# A fitted model's guesses (not first-principles results)

With ML-r²SCAN, we obtain for Ti$_{3}$Pt$_{5}$ in contact with AlGaAs$_{2}$ (110) an interface energy E$_{int}$ of 0.84 J/m2. Calculations on RhSb in contact with zinc oxide (0001) with ML-r²SCAN yield an interface energy E$_{int}$ of 1.36 J/m2. With ML-r²SCAN, we obtain for Rh$_{2}$Si in contact with cadmium telluride (110) an interface energy E$_{int}$ of 1.14 J/m2. With ML-r²SCAN, we obtain for Sc$_{5}$Pb$_{3}$ in contact with gallium nitride (10$\bar{1}$0) an interface energy E$_{int}$ of -0.79 J/m2. With ML-r²SCAN, we obtain for TiPt$_{3}$ in contact with gallium phosphide (100) an interface energy E$_{int}$ of 0.78 J/m2. Calculations on ZrVSi in contact with aluminum arsenide (110) with ML-r²SCAN yield an interface energy E$_{int}$ of 0.62 J/m2. With ML-r²SCAN, we obtain for ScNi on Si(001), with segregated Ir an interface energy E$_{int}$ of -0.67 J/m2. Calculations on zirconium in contact with gallium antimonide (110) with ML-r²SCAN yield an interface energy E$_{int}$ of -0.83 J/m2. With ML-r²SCAN, we obtain for palladium monotelluride in contact with germanium (100) an interface energy E$_{int}$ of 0.55 J/m2. With ML-r²SCAN, we obtain for ZrNi$_{2}$Ga in contact with silicon (111) an interface energy E$_{int}$ of -0.22 J/m2. Calculations on LaPb$_{3}$ in contact with silicon (100), with Se segregated at the interface with ML-r²SCAN yield an interface energy E$_{int}$ of 0.28 J/m2. With ML-r²SCAN, we obtain for CoAl on CdZnTe2(001) an interface energy E$_{int}$ of 1.31 J/m2. Calculations on ErAu in contact with aluminum nitride (10$\bar{1}$0) with ML-r²SCAN yield an interface energy E$_{int}$ of 1.15 J/m2. Calculations on vanadium tetraphosphide in contact with gallium arsenide (100) with ML-r²SCAN yield an interface energy E$_{int}$ of 1.07 J/m2. Calculations on Y$_{5}$Sn$_{3}$ in contact with O-terminated diamond (110) with ML-r²SCAN yield an interface energy E$_{int}$ of -3.48 J/m2. With ML-r²SCAN, we obtain for lanthanum monoselenide in contact with SiGe (110) an interface energy E$_{int}$ of 0.79 J/m2.